Estimated by a model fitted to DFT

[ML-estimated HSE06] wurtzite AlN (P6_3mc), (C_i + Ti_Al) complex: pair binding energy (positive = bound) for neutral pair from neutral constituents = 1.65 eV
[ML-estimated HSE06] cubic Y2O3, (Mn_i + Ga_Y) complex: pair binding energy (positive = bound) for neutral pair from neutral constituents = 0.81 eV
[ML-estimated HSE06] diamond cubic Si (Fd-3m), pair made of a vanadium interstitial and a Ni interstitial: pair binding energy (positive = bound) for Fermi level at the conduction band minimum = 0.42 eV
[ML-estimated r²SCAN] Ga2O3 (C2/m), Ga-vacancy-assisted migration of Ga-site W, β-phase, 2- charge state: migration barrier = 2.91 eV
[ML-predicted r²SCAN] CdTe (F-43m), Cd-vacancy-assisted migration of Cd-site Re, zinc-blende, neutral charge state: migration barrier = 1.72 eV
[ML-predicted HSE06] BN (F-43m), As on B's site next to S on N's site (remark: shallow levels aren't counted): (3+/+) transition level above the valence band = 2.55 eV
[estimated HSE06] rutile GeO2 (P42/mnm), vacancy of O next to interstitial Cl: pair binding energy (positive = bound) for neutral pair from neutral constituents = 2.27 eV
[estimated HSE06] alpha-quartz SiO2 (P3_221), (Y_Si + Ca_Si) complex (remark: shallow levels aren't counted): (-/2-) double acceptor level below the conduction band = 3.84 eV
[surrogate HSE06] cubic InP (F-43m), (Zn_In + As_In) complex (remark: shallow levels aren't counted): (+/0) donor level above the valence band = 0.89 eV
[ML-estimated HSE06] α-Al2O3 (R-3c), (Sn_Al + Mo_Al) complex: pair binding energy (positive = bound) for (Mo_Al-Sn_Al)^• formed from Mo_Al^× + Sn_Al^• = 0.14 eV
[ML-estimated HSE06] zinc-blende GaSb, (Sr_Ga + P_Ga) complex: pair binding energy (positive = bound) for neutral pair from neutral constituents = 0.77 eV
[ML-r²SCAN] La2O3 (P-3m1), interstitial Te (Te_i) diffusion, hexagonal, 2- charge state: migration barrier = 0.95 eV
[ML-HSE06] monoclinic ZrO2 (P21/c), Sc on Zr's site next to interstitial N (remark: shallow levels aren't counted): (2-/3-) triple acceptor level above the valence band = 3.8 eV
[ML-predicted HSE06] CuAu-I ordered GaInAs2, (W_In + C_As) complex, ordered alloy structure: pair binding energy (positive = bound) for (C_As-W_In)^•• formed from C_As′ + W_In^••• = 0.86 eV
[ML-HSE06] fluorite CeO2, (W_Ce + Na_Ce) complex: pair binding energy (positive = bound) for (Na_Ce-W_Ce)^•• formed from Na_Ce^× + W_Ce^•• = 0.56 eV
[ML-estimated HSE06] 4H-SiC, (O_Si + Ag_C) complex: pair binding energy (positive = bound) for (Ag_C-O_Si)^× formed from Ag_C^× + O_Si^× = 3.8 eV
[ML-predicted HSE06] ZnGaInO4 (P2/m), (Te_O + Mg_Zn) complex, ordered alloy structure: pair binding energy (positive = bound) for Fermi level at the conduction band minimum = -0.06 eV
[ML-estimated HSE06] ZrHfO4 (Pc), interstitial Cr (Cr_i) diffusion, ordered ferroelectric, 6+ charge state: migration barrier = 2.32 eV
[estimated r²SCAN] CaF2 (Fm-3m), F-vacancy-assisted migration of F-site Cl, fluorite-type, 3+ charge state: migration barrier = 1.97 eV
[surrogate r²SCAN] Ge (Fd-3m), Ge-vacancy-assisted migration of Ge-site Hf, diamond-cubic, 2+ charge state: migration barrier = 1.74 eV
[ML-predicted HSE06] wurtzite BeO (P63mc), Te on O's site next to interstitial Co: pair binding energy (positive = bound) for Fermi level at the conduction band minimum = 0.42 eV
[estimated r²SCAN] TiN (Fm-3m), Y migration by the vacancy mechanism, rock-salt, on N's site, paired with a vacancy of N: migration barrier = 3.55 eV
[ML-predicted HSE06] anatase TiO2 (I4_1/amd), (Cl_i + P_O) complex: pair binding energy (positive = bound) for (P_O-Cl_i)^× formed from P_O′ + Cl_i^• = 0.64 eV
[ML-HSE06] zinc-blende SiGe, (S_Si + As_Si) complex, ordered alloy structure: pair binding energy (positive = bound) for neutral pair from neutral constituents = 0.31 eV